# Neural-network predictions for materials that may not exist (not first-principles results)

## Fe3 Ga3 O27 P6 Ti2 [P21], neutral O vacancy, O-rich regime
ML-r²SCAN+U results
energy of formation: 4.05 eV

## Ba2 Hg2 Te5 Zn1 [I-4m2], neutral Ba vacancy, Ba-rich regime
ML-r²SCAN+rVV10 results
energy of formation: 5.63 eV

## Ag1 Er1 P2 Se6 [P-31c], neutral Se vacancy, Se-rich regime
ML-HSE06+D3 results
energy of formation: 1.19 eV

## Ga1 In1 Mg4 O7 [P63/mmc], neutral Ga vacancy, Ga-rich regime
ML-r²SCAN results
energy of formation: 9.17 eV

## Cu1 Na2 Sb1 Se4 [Fddd], neutral Cu vacancy, Cu-rich regime
ML-r²SCAN+rVV10 results
energy of formation: 0.82 eV

## ordered CuGe0.5Sn0.5Te2 [I-42m], neutral Sn vacancy, Sn-rich regime
ML-r²SCAN+rVV10 results
energy of formation: 0.54 eV

## K1 Na5 S3 [Pmma], neutral Na vacancy, Na-rich regime
ML-r²SCAN results
energy of formation: 2.44 eV

## Ga3 La2 Ru2 [P-1], neutral Ga vacancy, Ga-rich regime
ML-r²SCAN results
energy of formation: 1.97 eV

## Al5 Pd1 Ru4 [P4/mmm], neutral Al vacancy, Al-rich regime
ML-r²SCAN results
energy of formation: 3.95 eV

## Ca3ZnON2 [P4/mmm], neutral N vacancy, N-rich
ML-r²SCAN results
energy of formation: 1.98 eV

## Hf2Cu [I4/mmm], neutral Cu vacancy, Cu-rich
ML-r²SCAN results
energy of formation: 1.28 eV

## Ag1 Ce3 S7 Si1 [P63], neutral S vacancy, S-rich regime
ML-r²SCAN+rVV10 results
energy of formation: 2.98 eV